Surrogate-model predictions

{"formula": "theta-Al2O3", "sg": "C2/m", "case": "nearest-neighbor pair of a S_O substitution and a nitrogen atom occupying an oxygen site", "xc": "surrogate HSE06", "remark": "shallow levels aren't counted", "transition level above valence band (+2/+1) [eV]": 1.31}
{"formula": "InGaZnO4", "sg": "P2/m", "case": "As on Zn's site next to K on Ga's site, an ordered alloy", "xc": "ML-estimated HSE06", "remark": "shallow levels aren't counted", "transition level above valence band (+3/+2) [eV]": 0.17}